Estimated by a model fitted to DFT

## wurtzite GaN in P6_3mc, No. 186, Hf–As defect pair (Hf_{Ga}–As_{N})
ML-DFT-HSE06 results
binding energy (positive if they attract) (between neutral defects): -0.17 eV